Values estimated by a neural network for real and hypothetical materials:

When monolayer PtS2 on Sn(101) is calculated with ML-r²SCAN+rVV10 with HSE06 band edges (remark: this method failed a lab check), the n-type SBH is 0.78 eV.

When a CoSi2(110) contact to 1L arsenene is calculated with ML-r²SCAN+rVV10 with HSE06 band edges (remark: this method failed a lab check), the n-type SBH is 0.74 eV.

When a Sc(10-10) contact to 1L MoTe2 is calculated with ML-r²SCAN+rVV10 with HSE06 band edges (remark: this method failed a lab check), the n-type SBH is 0.76 eV.

We ran ML-r²SCAN+rVV10 with HSE06 band edges on a Zn(10-10) contact to 1L GeS (remark: this method failed a lab check) and found that its n-type SBH is 0.94 eV.